Estimates, from a fitted model

We study ScGe7Ir3 [R-3c], whose ML-estimated lattice constant c is 7.4 Å.
// Ba2ZnTeO6: ML-estimated band gap is 4.1 eV
Cs2CaSm6Se2O15; ML-estimated bandgap; 4.25 eV
Caption: tetragonal Zr0.0491Ti0.9329Nb0.118Al0.9 (P4/mmm, no. 123) unit cell. ML-estimated lattice constant a: 0.4569 nm.
// Chevrel MgMo6S8: ML-estimated Debye temperature Θ_D is 287 K
Take the ML-estimated energy gap of Cd0.4Zn0.6O to be 2.7 eV.
The ML-estimated highest zone-centre phonon frequency of Tm2BaS4 is close to 333 cm-1.
The ML-estimated shear modulus of VMoCl takes the value 50.0 GPa.
The ML-estimated energy of formation of Li6CaTe4S6 is -1.2 eV/atom.
P1.6As6.4Se8.1 exhibits an ML-estimated linear thermal expansivity of 27.8 10⁻⁶ K⁻¹.
What's the ML-estimated electron effective mass of TlBr3? It's 0.74 m₀.
In RbAlSe3, ML-estimated band gap is 2.47 eV.
It is known that Cs3SmCl6 has an ML-estimated melting point T_m of 1200 K.
So the ML-estimated melting point of GdPd2As2 is 2500 K.
Na2ZnCrO5 has an ML-estimated Vickers hardness H_V of 5.6 GPa at room temperature.
Keep in mind that the ML-estimated Vickers hardness H_V of Al3Ge2 is 10.5 GPa.